Learned estimates of DFT results for possibly hypothetical materials:

| compound | space group | theory | crystal binding energy relative to isolated atoms [eV/atom] |
|---|---|---|---|
| Mo3Fe3PbBi2 | P-62m | ML-r2SCAN | 3.88 |